Machine-learning estimates, not calculations

When lutetium substituting for hafnium paired with interstitial carbon in monoclinic HfO2 is calculated with surrogate HSE06, the energy lowering upon pairing, Lu_Hf(-1) + C_i(0) → Lu_Hf–C_i(-1) is 0.31 eV.
We ran estimated HSE06 on the Be_Ga substitutional defect immediately neighbouring Y at a site normally held by Ga in zinc-blende GaAs and found that its binding energy of the pair in charge state -1 is 0.13 eV.
When S in place of one N atom beside C in place of one N atom in Si2N2O (Cmc21) is calculated with estimated HSE06, the binding energy (positive if they attract) (Fermi level at the valence band's top) is -0.01 eV.
We ran ML-predicted HSE06 on the Sr-on-Ti substitution in the first coordination shell of one Ag atom in place of a host Ti atom in anatase TiO2 and found that its binding energy (positive if they attract) (Fermi level at mid-gap) is -0.02 eV.
When a Na atom occupying a Sc site next to a Zn atom occupying a Sc site in cubic Sc2O3 (Ia-3) is calculated with ML-predicted HSE06, the binding energy (positive if they attract) (Na_Sc(0) + Zn_Sc(0) → Na_Sc–Zn_Sc(0)) is 0.99 eV.
When the first-neighbour pair formed by P at a site normally held by In and Ag occupying one In site in zinc-blende InP is calculated with ML-predicted HSE06, the charge-conserving binding energy for Ag_In(-2) + P_In(+2) → Ag_In–P_In(0) is 1.26 eV.
When a Ti atom occupying an Y site paired with a Be interstitial in bixbyite Y2O3 is calculated with estimated HSE06, the neutral-state association energy is 0.6 eV.
We ran ML-HSE06 on the first-neighbour pair formed by the Ge monovacancy and the Fe_i defect in SiGe, ordered as zinc blende (the real alloy is random) and found that its complex binding energy, v_Ge(-2) + Fe_i(0) → v_Ge–Fe_i(-2) is 2.03 eV.
When the 1NN complex of the Mg_W substitutional defect with In on the W sublattice in 2H-WSe2 is calculated with ML-predicted HSE06, the complex binding energy, In_W(0) + Mg_W(0) → In_W–Mg_W(0) is 0.82 eV.
We ran ML-estimated HSE06 on Ge on the Al site paired with Sr on the Al site in wurtzite AlN and found that its binding energy for E_F pinned at the conduction band's bottom is -0.07 eV.
When the In-on-Hf substitution paired with the C_O substitutional defect at nearest-neighbour distance in hafnon, HfSiO4 is calculated with ML-predicted HSE06, the binding energy (Fermi level at the conduction band's bottom) is -0.55 eV.
When Na on Hf's site next to Sc on Hf's site in Hf0.5Zr0.5O2 in hafnia's polar orthorhombic form, with Hf and Zr in alternate (001) planes is calculated with ML-HSE06, the neutral binding energy is 0.85 eV.
When a nearest-neighbor pair of an In atom occupying a Ge site and a Cu atom occupying a Ge site in germanium is calculated with surrogate HSE06, the binding energy of the neutral pair is 0.65 eV.
When Br replacing a P atom next to a Na_i interstitial in zinc-blende GaP is calculated with ML-predicted HSE06, the equilibrium binding energy at mid-gap is -0.74 eV.
We ran ML-predicted HSE06 on one S atom in place of a host O atom adjacent to Ge substituting for Ga in InGaZnO4 (P2/m) (an ordered alloy) and found that its binding energy (Fermi level at the valence band's top) is -1.7 eV.
When a single H interstitial in the first coordination shell of S at a site normally held by O in monoclinic ZrO2 (P21/c) is calculated with ML-estimated HSE06, the binding energy (positive if they attract) (between neutral defects) is 0.34 eV.